Crystal	Space group	Functional	low-frequency dielectric constant
orthorhombic VCuRb<sub>2</sub>S<sub>4</sub>	Fddd, no. 70	ML-r2SCAN meta-GGA	7.2
orthorhombic NbAgLi<sub>2</sub>Te<sub>2</sub>S<sub>2</sub>	Cmm2, no. 35	ML-HSE06 hybrid DFT	5.37
BaLaYO4	P-1	ML-r2SCAN meta-GGA	23.6
tetragonal Al<sub>2</sub>CTe	I-42d, no. 122	ML-r2SCAN meta-GGA	12.7